Learned estimates of DFT results for possibly hypothetical materials (not first-principles results):

ML-r2SCAN meta-GGA gives tetragonal Zr₃Sb₆Se₁₀S₅ [P4₂/mmc, no. 131] a R(550 nm) of 40.8 %.
ML-r2SCAN meta-GGA predicts that hexagonal Ga₃CuHf₂ [P6₃/mmc, no. 194] has a spectral extent of optical hyperbolicity of 0.000 eV.
ML-r²SCAN+U predicts that monoclinic CrHg₅O₆ [C2/c, no. 15] has an energy offset of the next same-spin conduction band of 0.25 eV.
ML-r2SCAN meta-GGA predicts that orthorhombic Zr₃SbN [Cmcm, no. 63] has a magnetic moment per atom of 0.000 μB/atom.
ML-r²SCAN+rVV10 predicts that a film of Cu(001) on Ru-terminated RuSi(111) has an equilibrium interfacial distance d_0 of 1.70 Å.
ML-r2SCAN meta-GGA gives trigonal TaSc₂Ba₃S₉ [P-3m1, no. 164] a hydrostatic bulk modulus of 71 GPa.
ML-r²SCAN+rVV10 predicts that monoclinic Ta₂BaF₁₂ [C2, no. 5] (calculated at 300 K) has a heat-capacity-weighted mean anharmonic linewidth relative to frequency (%) of 7.57.
ML-r²SCAN+rVV10 gives Mo14H14F2N2NiO10S2 [P-1] an atomization energy per atom of 4.75 eV per atom.
ML-r²SCAN+rVV10 shifted to the HSE06 gap predicts that monoclinic AuKPSe₂S [C2/m, no. 12] has an index of refraction at 589 nm of 2.73.
ML-r2SCAN meta-GGA predicts that Hf2Zr3Sc2Mn3Mo5 [P63mc] has a volume-normalized absorption cross section of a small nanosphere in water (700–1350 nm) of 3.74 μm²/μm³.
ML-r2SCAN meta-GGA predicts that KCu2F8 [I222] has a magnetic transition temperature (MFA) of 15.9 K.
ML-r2SCAN meta-GGA predicts that tetragonal Au₂MgCa [P4/mmm, no. 123] has a B/G ratio of 2.65.
ML-r2SCAN meta-GGA predicts that trigonal LaGeSbO₆ [P-31c, no. 163] has a valence-band separation E_v1 − E_v2 of 0.002 eV.
ML-r²SCAN and r²SCAN+rVV10 gives monoclinic BiRb₃Se₃ [P2₁/m, no. 11] a linear birefringence of 0.200.
ML-r²SCAN+rVV10 gives orthorhombic Na₇Ba₃Ge₃SbTe₁₄ [P2₁2₁2₁, no. 19] a C44 of 12.5 GPa.
ML-r²SCAN shifted to the HSE06 gap gives YSnBO5 [C2/c] a Δn at 589 nm of 0.043.
ML-r2SCAN meta-GGA predicts that Lu2Tl2Zn2OsO10 [Pm] has a predicted smallest direct gap including spin–orbit coupling (SOC) of 0.36 eV.
ML-r2SCAN meta-GGA predicts that rhombohedral GaV₈Cu₃ [R3m, no. 160] has a N(E_F) of 0.85 per eV per atom.
ML-r2SCAN meta-GGA gives Be3Sr2O4 [C2221] a cell volume per atom of 12.2 Å3/atom.
ML-r²SCAN+rVV10 gives non-crystalline indium tin zinc gallium oxide (In₀.₅₇Sn₀.₂₇Zn₀.₁₁Ga₀.₀₅O₁.₅₈) (remark: a learned potential made the glass) an average cation CN of 5.53.
ML-r2SCAN meta-GGA predicts that Ca3MoC4 [R-3m] has a cell volume per atom of 15.8 Å3/atom.
ML-r2SCAN meta-GGA gives trigonal Hg₂SrP₂ [P-3m1, no. 164] an in-plane (ab) hole effective mass of 0.293 mₑ.
ML-r2SCAN meta-GGA predicts that Zn2MnPd2O8 [C2/m] (at 300 K) has a lattice thermal diffusivity of 4.2 mm²/s.
ML-r2SCAN meta-GGA predicts that rhombohedral TlRb₇Te₄ [R-3m, no. 166] (calculated at 300 K) has a lattice thermal diffusivity of 0.52 mm²/s.